Estimated by a model fitted to DFT

Crystal & System & Functional & Binding energy (positive if they attract) (Fermi level at the host's own trapped hole's level) [eV] \\
\hline
monoclinic ZrO$_{2}$ & (Hf$_\text{Zr}$–Zr$_\text{O}$) defect complex & ML-HSE06 & 0.22 \\